Machine-learning estimates, not calculations

According to ML-HSE06, a complex of one C atom in place of a host O atom and Mo at a site normally held by Hf at nearest-neighbour separation in monoclinic HfO2 (remark: shallow levels aren't counted) has a thermodynamic -1/-2 level above the valence band of 4.57 eV. At the surrogate HSE06 level, a S atom occupying an O site next to a Cu interstitial in α-Al2O3 (remark: shallow levels aren't counted) shows a ε(+5/+4) above the valence band maximum of 0.3 eV. At the ML-predicted HSE06 level, Sc at a site normally held by B with one N atom in an interstitial position as its nearest neighbour in bulk hexagonal BN (remark: shallow levels aren't counted) shows a thermodynamic charge transition level (+2/+1) from the valence band of 0.44 eV. At the surrogate HSE06 level, a Be interstitial paired with interstitial H in HfZrO4 in Pc (an ordered alloy) (remark: shallow levels aren't counted) shows a thermodynamic charge transition level (-1/-3) from the valence band of 5.35 eV. According to ML-estimated HSE06, the nearest-neighbour configuration of one Na atom in place of a host Ga atom and the F interstitial in wurtzite GaN (remark: shallow levels aren't counted) has a transition level above valence band (+1/0) of 0.41 eV. According to ML-predicted HSE06, a complex of a Bi atom occupying a Si site and K on the C site in 4H-SiC (remark: shallow levels aren't counted) has a thermodynamic charge transition level (+4/+3) from the valence band of 0.13 eV. According to ML-HSE06, In on Zr's site next to Sb on Zr's site in monoclinic ZrO2 (remark: shallow levels aren't counted) has a position of the +2/+1 level above the VBM of 0.26 eV. According to surrogate HSE06, Zn occupying one Si site next to the N-on-O substitution in α-quartz SiO2 (remark: shallow levels aren't counted) has a +1/0 level, VBM-referenced of 1.9 eV. At the ML-predicted HSE06 level, Zn substituting for Ga paired with the N_i defect at nearest-neighbour distance in β-Ga2O3 in C2/m (remark: shallow levels aren't counted) shows a -1/-2 ionization level above the VBM of 3.38 eV. According to ML-estimated HSE06, a nearest-neighbor pair of a Be atom occupying a Si site and B substituting for Si in β-Si3N4 (remark: shallow levels aren't counted) has a transition level above valence band (0/-1) of 0.73 eV. According to ML-HSE06, Ga substituting for Al with P at a site normally held by Al as its nearest neighbour in w-AlN (remark: shallow levels aren't counted) has a transition level above valence band (0/-2) of 4.93 eV. At the ML-HSE06 level, the H_i defect with S at a site normally held by O as its nearest neighbour in hexagonal La2O3 (remark: shallow levels aren't counted) shows a location of ε(+5/+3) above the valence band edge of 1.29 eV. According to ML-predicted HSE06, the La_Hf-Re_Si complex in hafnon, HfSiO4 (remark: shallow levels aren't counted) has a -2/-3 level, VBM-referenced of 6.73 eV. At the estimated HSE06 level, Mg replacing an In atom beside Be substituting for In in bixbyite In2O3 in Ia-3 (remark: shallow levels aren't counted) shows a (+2/+1) level measured from the valence band maximum of 0.27 eV.